Estimated by a model fitted to DFT

| formula | method | remark | ideal work of separation [J m⁻²] |
|---|---|---|---|
| P4/mbm Ta3B2(111) on Cmcm Nb2B3(010) | surrogate r²SCAN+rVV10 | - | 4.7 |
| Ta5B6(010)/CaCd2Sb2(10-11) junction | surrogate r²SCAN+rVV10 | this method failed a lab check: work of separation | 1.4 |
| P63/mmc Cr2AlC(0001) on Pmmn TaNi3(001) | surrogate r²SCAN+rVV10 | - | 5.3 |
| MgF2(101)/PbSb2O6(11-20) junction | surrogate r²SCAN+rVV10 | - | 0.8 |
| CrGeTe3(0001)/LaOF(101) junction | surrogate r²SCAN+rVV10 | - | 0.4 |
| TaN(10-10) (P-6m2)/VB(010) junction | surrogate r²SCAN+rVV10 | - | 5.2 |
| CdSiAs2(101)/CuInSe2(101) junction | surrogate r²SCAN+rVV10 | - | 0.5 |
| I4/mcm Mo2B(101) on P6/mmm YSi2(10-11) | surrogate r²SCAN+rVV10 | - | 3.7 |